Estimated by a model fitted to DFT

{"formula": "c-In2O3", "case": "interstitial Cu atom with an interstitial F atom as its nearest neighbour", "xc": "surrogate HSE06", "remark": "shallow levels aren't counted", "transition level for +1/0 relative to the VBM [eV]": 1.79}